Approximate values: calculated results with some random noise added.

The approximate DFT (r2SCAN) functional places the activation barrier for 3D migration (upper bound) for Be migration by the interstitial mechanism in HfZrO4 (Pc, ordered ferroelectric, charge +2) at 2.5 eV.
The activation barrier for 3D migration (upper bound) obtained with approximate DFT (r2SCAN) for palladium interstitial migration in SiO2 (P3221, trigonal, α-quartz, +1 charge state, unpaired electrons: 1) is 1.3 eV.
Approximate DFT (r2SCAN) | Ca migration by the interstitial mechanism in HfZrO4 (Pc, ordered ferroelectric, charge +2) (remark: r2SCAN's barrier changed by +0.34 eV from the smaller supercell to the larger, so it may not be converged in the cell's size) | upper bound on the migration barrier in the (0 1 0) plane | 2.07 eV
Here the upper bound on the migration barrier in the (0 1 0) plane for hafnium interstitial migration in ZrO2 (P21/c, monoclinic, monoclinic, +2 charge state) is given by approximate DFT (r2SCAN) as about 2.71 eV.
The approximate DFT (r2SCAN) value of the activation barrier for 3D migration (upper bound) for nickel interstitial migration in YOF (R-3m, rhombohedral, rhombohedral, neutral) is 1.37 eV.
Based on approximate DFT (r2SCAN), the activation barrier for 3D migration (upper bound) for nitrogen interstitial migration in MoS2 (P63/mmc, hexagonal, bulk 2H, neutral, unpaired electrons: 1) is estimated at 2.38 eV.
For carbon interstitial migration in CaF2 (Fm-3m, cubic, fluorite-type, -2 charge state, unpaired electrons: 2) (remark: In r2SCAN a form with the displaced host atom further from the guest, or the host further rearranged, lies up to 0.3 eV below the lowest compact form), the activation barrier for 3D migration (upper bound) expected from approximate DFT (r2SCAN) is about 1.0 eV.
This section concerns manganese interstitial migration in TiO2 (P42/mnm, tetragonal, rutile, +3 charge state, unpaired electrons: 4), whose activation barrier for 3D migration (upper bound) in approximate DFT (r2SCAN) is about 1.11 eV.
Checked the approximate DFT (r2SCAN) activation barrier for 3D migration (upper bound) for calcium interstitial migration in HfO2 (P21/c, monoclinic, monoclinic, +2 charge state) and got 2.8 eV.
System: molybdenum interstitial migration in Al2O3 (R-3c, rhombohedral, corundum, +2 charge state, unpaired electrons: 2) (remark: 1 of the search's elastic bands or relaxations gave no result, which could hide a lower path); functional: approximate DFT (r2SCAN); activation barrier for 3D migration (upper bound): 3.9 eV.
For Al migration by the interstitial mechanism in La2O3 (P-3m1, hexagonal, charge +1) (remark: The lowest form's or the saddle's largest moves, in the smaller cell and then in HSE06, add up to over 0.8 Å, so HSE06's value is less sure), approximate DFT (r2SCAN) gives the activation barrier for 3D migration (upper bound) as about 1.87 eV.
